Estimated by a model fitted to DFT

Q: What does ML-HSE06 give for P occupying one O site paired with Ca substituting for Zr at nearest-neighbour distance in monoclinic ZrO2?
A: The binding energy (positive if they attract) (Fermi level at mid-gap) is 1.51 eV.

Q: What does estimated HSE06 give for As substituting for N paired with K at a B site in c-BN?
A: The fixed-charge binding energy (q = +1) is 2.83 eV.

Task: estimate the ML-r2SCAN result for I_i^+3 in Si (Fd-3m) (diamond-cubic).
Answer: migration barrier 2.03 eV

Q: What does ML-predicted r2SCAN give for diffusing Co interstitials with charge 0 in ZnTe (zinc-blende)?
A: The kinetic barrier to long-range diffusion is 0.29 eV.

Q: What does ML-HSE06 give for the Al_Zn-Mo_Zn complex in wurtzite ZnO (P63mc)?
A: The binding energy (positive if they attract) (Al_Zn(+1) + Mo_Zn(+1) + e⁻ → Al_Zn–Mo_Zn(+1)) is -0.28 eV.

Task: estimate the ML-HSE06 result for the O vacancy as a nearest neighbour of Br on the O sublattice in MgO (Fm-3m) (remark: shallow levels aren't counted).
Answer: (+1/-1) level measured from the valence band maximum 6.18 eV

Q: What does surrogate HSE06 give for the As_Si substitutional defect adjacent to the Se-on-O substitution in α-quartz SiO2 (P3221)?
A: The binding energy at E_F = mid-gap is 1.01 eV.

Q: What does ML-r2SCAN give for interstitial As [0] in θ-Al2O3?
A: The migration barrier is 0.18 eV.

Task: estimate the ML-estimated HSE06 result for a complex of Mo on the Zn site and a Cl interstitial in zinc-blende ZnSe.
Answer: binding energy at E_F = the conduction band's bottom 0.38 eV

Q: What does ML-predicted r2SCAN give for the interstitial Hf atom carrying total charge +2 in wurtzite AlN?
A: The migration barrier is 2.01 eV.

Q: What does ML-HSE06 give for Ta_int [+3] in tetragonal SrTiO3?
A: The migration barrier is 2.45 eV.

Q: What does ML-HSE06 give for a carbon interstitial beside a magnesium atom occupying a silicon site in orthorhombic Si2N2O (remark: shallow levels aren't counted)?
A: The E_C − ε(+2/+1) is 6.28 eV.

Q: What does ML-HSE06 give for the 1NN complex of P occupying one S site with an extra Na atom between lattice sites in molybdenite (MoS2) (P63/mmc)?
A: The binding energy associated with P_S(-1) + Na_i(+1) → P_S–Na_i(0) is 0.55 eV.

Task: estimate the surrogate HSE06 result for the Ag_Al-Zr_Al pair in zinc-blende AlAs (remark: shallow levels aren't counted).
Answer: location of ε(0/-1) above the valence band edge 0.79 eV

Task: estimate the estimated HSE06 result for the Be_Sn-Co_i pair in rutile SnO2 (P42/mnm).
Answer: binding energy (positive if they attract) (Be_Sn(-1) + Co_i(+2) → Be_Sn–Co_i(+1)) 3.27 eV

Q: What does ML-estimated HSE06 give for a complex of tin substituting for lanthanum and a vacancy on the oxygen site in rhombohedral LaAlO3?
A: The binding energy (positive if they attract) (between neutral defects) is 1.14 eV.

Q: What does ML-estimated HSE06 give for a calcium atom occupying a hafnium site beside calcium at a hafnium site in monoclinic HfO2 (P21/c) (remark: shallow levels aren't counted)?
A: The -2/-4 transition level relative to the CBM (downward) is 3.65 eV.

Task: estimate the ML-estimated HSE06 result for a nearest-neighbor pair of a C atom at an interstitial site and P at a Si site in β-Si3N4 (remark: shallow levels aren't counted).
Answer: transition level for +3/+2 relative to the VBM 0.07 eV

Q: What does estimated HSE06 give for the Bi_Si-K_i complex in 4H-SiC (remark: shallow levels aren't counted)?
A: The ε(+2/0) − E_V is 1.89 eV.

Task: estimate the estimated HSE06 result for a complex of As on the N site and interstitial F in wurtzite GaN (remark: shallow levels aren't counted).
Answer: +3/+2 ionization level above the VBM 0.26 eV

Q: What does surrogate HSE06 give for the B_W-Sr_W pair in bulk 2H-WSe2?
A: The binding energy evaluated at the valence band's top is 1.7 eV.

Q: What does ML-HSE06 give for the Ca_Y-Sn_Y complex in cubic Y2O3 (Ia-3) (remark: shallow levels aren't counted)?
A: The position of the +1/0 level above the VBM is 0.56 eV.

Task: estimate the ML-HSE06 result for the Ge_Ga-Mn_i complex in zinc-blende GaAs (remark: shallow levels aren't counted).
Answer: +2/+1 ionization level above the VBM 0.53 eV

Q: What does ML-predicted HSE06 give for a complex of a single Cl interstitial and the K_i defect at nearest-neighbour separation in hexagonal La2O3 (P-3m1)?
A: The binding energy (positive if they attract) (Cl_i(0) + K_i(+1) → Cl_i–K_i(+1)) is 0.2 eV.

Task: estimate the ML-estimated HSE06 result for one P atom in place of a host O atom and a single Zr atom replacing Ti side by side in anatase (TiO2).
Answer: E_B (neutral) -0.13 eV

Task: estimate the surrogate HSE06 result for H at an interstitial site and substitutional Zn on the C site on neighbouring sites in C (Fd-3m).
Answer: reaction energy gain for Zn_C(0) + H_i(0) → Zn_C–H_i(0) 3.31 eV

Q: What does surrogate HSE06 give for the In_Be-Na_Be complex in wurtzite BeO?
A: The neutral binding energy is 7.25 eV.

Q: What does ML-HSE06 give for the nearest-neighbour pair of Al occupying one Ga site and C at an interstitial site in beta-Ga2O3 (remark: shallow levels aren't counted)?
A: The transition level above valence band (+1/0) is 3.34 eV.

Q: What does estimated HSE06 give for a vacancy on the Ge sublattice and W at a site normally held by Ge on neighbouring sites in zinc-blende SiGe (an ordered alloy) (remark: shallow levels aren't counted)?
A: The 0/-1 level, VBM-referenced is 0.71 eV.

Q: What does surrogate HSE06 give for Ga on In's site next to Mg on Zn's site in InGaZnO4 (P2/m) (an ordered alloy) (remark: shallow levels aren't counted)?
A: The +1/0 level, VBM-referenced is 0.1 eV.

Q: What does ML-HSE06 give for Al on Sc's site next to Na on Sc's site in C-type Sc2O3 (remark: shallow levels aren't counted)?
A: The energy of the 0/-2 transition below the conduction band bottom is 4.36 eV.

Q: What does estimated r2SCAN give for yttrium migration by the interstitial mechanism in Cu2O (Pn-3m) (cuprite, charge +3)?
A: The kinetic barrier to long-range diffusion is 0.66 eV.